Machine-learning estimates, not calculations

Task: estimate the ML-estimated HSE06 hybrid DFT result for Ba on Hf's site next to Re on Hf's site in monoclinic HfO2 (space group P21/c).
Answer: binding energy for Ba<sub>Hf</sub><sup>0</sup> + Re<sub>Hf</sub><sup>+3</sup> → (Ba<sub>Hf</sub>–Re<sub>Hf</sub>)<sup>+3</sup> (energy cost of separating the pair) 0.01 eV